Machine-learning estimates, not calculations

At the estimated r2SCAN+rVV10 level, Ac(111) (Fm-3m) with a Mo(110) (Im-3m) overlayer shows an interface separation energy of 2.8 J/m2.
According to estimated r2SCAN+rVV10, P42/mnm CoGa3(100) on Fm-3m TiC(100) has an interface separation energy of 2.4 J/m2.
According to estimated r2SCAN+rVV10, TiSb2(112) (I4/mcm) with a NbRu(110) (P4/mmm) overlayer has an interface separation energy of 3.1 J/m2.
At the estimated r2SCAN+rVV10 level, I4/mmm Gd2BiO2(101) on F-43m GaAs(110) (remark: this method failed a lab check: work of separation) shows an interface separation energy of 0.7 J/m2.